Surrogate-model predictions

formula & space group & case & functional & remark & result \\
\hline
HfZrO4 & Pc & Re on Hf's site next to interstitial Be, an ordered alloy & ML-predicted HSE & shallow levels aren't counted & transition level above valence band (+2/+1) 3.8 eV \\
beta-Si$_{3}$N$_{4}$ & - & complex of N-site O and Si-site Li & estimated HSE & - & binding energy (positive if they attract) (between neutral defects) 5.42 eV \\
polar orthorhombic HfO$_{2}$ & - & vacancy-mediated Y diffusion on the Hf sublattice, charge state -5 & ML-HSE & - & migration barrier 2.9 eV \\
rhombohedral LiTaO$_{3}$ & - & diffusion of interstitial Hf, charge state +4 & estimated r²SCAN & - & migration barrier 3.33 eV \\